Machine-learning estimates, not calculations

estimated HSE06 predicts that a nearest-neighbor Hf_La–Ca_La pair in hexagonal lanthanum oxide (P3̄m1) has a complex binding energy (isolated defects minus complex) for Fermi energy at the conduction band edge of 0.17 eV.
surrogate HSE06 predicts that K on Hf's site next to interstitial F in monoclinic HfO2 (P21/c) has a complex binding energy (isolated defects minus complex) for (K_Hf-Fᵢ) (q = 0) formed from K_Hf (q = 0) + Fᵢ (q = 0) of 1.85 eV.